Estimates, from a fitted model

Columns: ML-estimated band-gap energy [eV]; ML-estimated ion-clamped dielectric constant; ML-estimated heat of formation [eV/atom]
Sr2LaMg3O7 is 5.59, 3.56, -3.19
Cr$_{4}$Au$_{2}$O$_{15}$ is 1.64, 4.60, -1.21
Mo0.31W0.69S0.62Se1.38 (P-6m2) is 1.69, 12.3, -0.74
As$_{0.12}$P$_{1.88}$Pb$_{8}$O$_{13}$ is 3.25, 4.50, -1.65
Ca$_{4}$Y$_{0.25}$Ho$_{0.75}$B$_{3}$O$_{10}$ is 6.28, 2.97, -3.29
KYbTe$_{2}$ is 1.63, 6.4, -1.50
HfAl$_{2}$Fe$_{2}$O$_{8}$ is 2.26, 4.11, -2.81
DyKO2 is 5.75, 3.32, -3.08